Approximate values from a learned model:

[ML-DFT (r2SCAN)] Li7SbO6 [R3, #146]: size of hydrostatic d = 0.87 pC/N
[ML-DFT (r2SCAN)] Ag3TiSe4 (silver titanium selenide) [P-43m, #215]: size of hydrostatic d = 0.00 pC/N
[ML-DFT (r2SCAN)] Hg4Ga6O12Te [I-43m, #217]: size of hydrostatic d = 0.00 pC/N
[ML-r2SCAN+rVV10 and r2SCAN] MgCdTe2 (magnesium cadmium telluride) [Cmm2, #35]: size of hydrostatic d = 0.27 pC/N
[ML-DFT (r2SCAN)] ScYO3 (scandium yttrium oxide) [P6_3cm, #185]: size of hydrostatic d = 0.84 pC/N
[ML-DFT (r2SCAN)] AlNbO4 (aluminum niobium oxide) [Pnc2, #30]: size of hydrostatic d = 1.18 pC/N
[ML-r2SCAN+U and HSE06] Bi3CrO7 (bismuth chromium oxide) [Pm, #6]: size of hydrostatic d = 17.06 pC/N
[ML-DFT (r2SCAN)] Sr3Ga3Ge2SbO14 [P321]: size of hydrostatic d = 0.02 pC/N
[ML-r2SCAN+U and HSE06] VSnMoO6 (vanadium tin molybdenum oxide) [P4_2nm, #102]: size of hydrostatic d = 0.82 pC/N
[ML-DFT (r2SCAN)] SrCaZnNP [Cmc2_1, #36]: size of hydrostatic d = 5.05 pC/N
[ML-r2SCAN+rVV10 and r2SCAN] B2SbAs [I-42d]: size of hydrostatic d = 0.00 pC/N
[ML-r2SCAN+rVV10 and r2SCAN] Mg2HgZn2S5 [Imm2]: size of hydrostatic d = 0.29 pC/N
[ML-r2SCAN+rVV10 and r2SCAN] Ga4SbP3 [Amm2, #38]: size of hydrostatic d = 0.28 pC/N
[ML-r2SCAN+U and HSE06] InOF [Pmn2_1, #31]: size of hydrostatic d = 1.55 pC/N
[ML-r2SCAN+rVV10 and r2SCAN] Mg3TeO2 [Cc, #9]: size of hydrostatic d = 1.52 pC/N
[ML-r2SCAN+U and HSE06] CaLaCrGeO6 [Pc]: size of hydrostatic d = 0.41 pC/N